# Estimates from a network trained on simulations for known or invented materials (not simulated directly)

With ML-r2SCAN meta-GGA, we obtain for Pb3Ir on amorphous HfO2 (remark: a learned potential made the glass) a work of adhesion W<sub>ad</sub> for rigid separation of 0.23 J m-2.